Estimated by a model fitted to DFT

{"compound": "Pm-3m Ti3AlC (100)/Fm-3m potassium chloride (100) interface", "method": "ML-r2SCAN+rVV10", "remark": "this method failed a lab check: work of separation", "work of separation W_sep [J/m²]": 0.42}
{"compound": "I4/m Nb4N5 (100)/I4/mmm Ba3In2O6 (001) interface", "method": "ML-r2SCAN+rVV10", "remark": "this method failed a lab check: work of separation", "work of separation W_sep [J/m²]": 1.68}
{"compound": "Pmn2_1 Cu2CdSiS4 (010)/Cmce LaOS (110) interface", "method": "ML-r2SCAN+rVV10", "work of separation W_sep [J/m²]": 0.77}
{"compound": "P6/mmm ThIr5 (11-21)/I4/mmm lanthanum oxytelluride (101) interface", "method": "ML-r2SCAN+rVV10", "remark": "this method failed a lab check: work of separation", "work of separation W_sep [J/m²]": 1.78}
{"compound": "Pb-terminated tetragonal perovskite-structured lead titanate (100)–zirconium (0001) interface", "method": "ML-r2SCAN+rVV10", "remark": "this method failed a lab check: a work of adhesion's change between two substrates", "work of separation W_sep [J/m²]": 1.93}
{"compound": "Fd-3m SrPd2(100) on I41/a SrWO4(001)", "method": "ML-r2SCAN+rVV10", "remark": "this method failed a lab check: work of separation", "work of separation W_sep [J/m²]": 1.03}
{"compound": "P6_3/mmc PtSn (10-11)/Fm-3m PtIn2 (111) interface", "method": "ML-r2SCAN+rVV10", "work of separation W_sep [J/m²]": 2.08}
{"compound": "Fm-3m vanadium nitride (100)/P4/nmm praseodymium oxychloride (001) interface", "method": "ML-r2SCAN+rVV10", "remark": "this method failed a lab check: work of separation", "work of separation W_sep [J/m²]": 0.49}
{"compound": "Fm-3m lead (100)/P-3m1 silver subfluoride (10-10) interface", "method": "ML-r2SCAN+rVV10", "work of separation W_sep [J/m²]": 1.13}
{"compound": "Fm-3m ytterbium (100)/Fd-3m YPt2 (111) interface", "method": "ML-r2SCAN+rVV10", "work of separation W_sep [J/m²]": 2.82}
{"compound": "Pm-3m VTc (111)/I4/mcm diiron boride (001) interface", "method": "ML-r2SCAN+rVV10", "work of separation W_sep [J/m²]": 4.97}
{"compound": "Fm-3m neodymium monotelluride (100)/P4/nmm PaAs2 (001) interface", "method": "ML-r2SCAN+rVV10", "work of separation W_sep [J/m²]": 1.04}
{"compound": "P6/mmm YCu5 (0001)/Pbca palladium diselenide (001) interface", "method": "ML-r2SCAN+rVV10", "remark": "this method failed a lab check: work of separation", "work of separation W_sep [J/m²]": 1.96}
{"compound": "Pm-3m AuZn (111)/R-3 chromium triiodide (0001) interface", "method": "ML-r2SCAN+rVV10", "remark": "this method failed a lab check: work of separation", "work of separation W_sep [J/m²]": 0.5}
{"compound": "P-6m2 TaN(10-10) on I4/m XeIF7(001)", "method": "ML-r2SCAN+rVV10", "remark": "this method failed a lab check: work of separation", "work of separation W_sep [J/m²]": 0.38}
{"compound": "Fm-3m thorium (100)/P-3m1 Hf2N2S (01-11) interface", "method": "ML-r2SCAN+rVV10", "remark": "this method failed a lab check: work of separation", "work of separation W_sep [J/m²]": 1.94}
{"compound": "Pm-3m AuZn(111) on Pm-3m Ti3InN(111)", "method": "ML-r2SCAN+rVV10", "work of separation W_sep [J/m²]": 2.87}
{"compound": "Im-3m niobium (110)/Pm-3m Cu3Au (110) interface", "method": "ML-r2SCAN+rVV10", "work of separation W_sep [J/m²]": 3.79}
{"compound": "Fm-3m silver (110)/P2_1/m molybdenum ditelluride (001) interface", "method": "ML-r2SCAN+rVV10", "work of separation W_sep [J/m²]": 0.93}
{"compound": "P6_3/mmc thallium indium disulfide (0001)/P-6m2 gallium selenide (0001) interface", "method": "ML-r2SCAN+rVV10", "work of separation W_sep [J/m²]": 0.21}
{"compound": "P6_3/mmc Zr2InN (10-10)/Pm-3n V3Sn (100) interface", "method": "ML-r2SCAN+rVV10", "work of separation W_sep [J/m²]": 2.37}
{"compound": "tugarinovite-structured molybdenum dioxide (100)–hafnium (0001) interface", "method": "ML-r2SCAN+rVV10", "remark": "this method has passed no lab check, and failed one on pairs that react", "work of separation W_sep [J/m²]": 3.8}
{"compound": "Tl(0001) on ReB2(10−10) (rhenium diboride structure)", "method": "ML-r2SCAN+rVV10", "remark": "this method has passed no lab check, and failed one on pairs that react", "work of separation W_sep [J/m²]": 2.08}
{"compound": "Pbcn aluminum tantalate (010)/F-43m silver iodide (100) interface", "method": "ML-r2SCAN+rVV10", "work of separation W_sep [J/m²]": 0.45}
{"compound": "Pm-3n trivanadium silicide (110)/F-43m zinc selenide (110) interface", "method": "ML-r2SCAN+rVV10", "remark": "this method failed a lab check: work of separation", "work of separation W_sep [J/m²]": 2.41}
{"compound": "P42/mnm CrO2(100) on P3121 GeO2(01-11)", "method": "ML-r2SCAN+rVV10", "remark": "this method failed a lab check: work of separation", "work of separation W_sep [J/m²]": 1.88}
{"compound": "Cmcm SrSn (111)/Fd-3m LaRh2 (110) interface", "method": "ML-r2SCAN+rVV10", "work of separation W_sep [J/m²]": 2.09}
{"compound": "R-3c nickel carbide (10-14)/Cmcm BaPd (010) interface", "method": "ML-r2SCAN+rVV10", "work of separation W_sep [J/m²]": 2.01}
{"compound": "Fm-3m platinum (110)/P-3m1 tantalum hemicarbide (0001) interface", "method": "ML-r2SCAN+rVV10", "work of separation W_sep [J/m²]": 6.24}
{"compound": "Pm-3m YbIn (110)/P-3m1 magnesium iodide (0001) interface", "method": "ML-r2SCAN+rVV10", "remark": "this method failed a lab check: work of separation", "work of separation W_sep [J/m²]": 0.35}
{"compound": "P-6m2 ZrTe(10-11) on P3221 SiO2(10-10)", "method": "ML-r2SCAN+rVV10", "remark": "this method failed a lab check: work of separation", "work of separation W_sep [J/m²]": 2.81}
{"compound": "Y(0001) on Al-ended LiAlO2(101) (γ-LiAlO2 structure)", "method": "ML-r2SCAN+rVV10", "remark": "this method failed a lab check: a work of adhesion's change between two substrates", "work of separation W_sep [J/m²]": 2.54}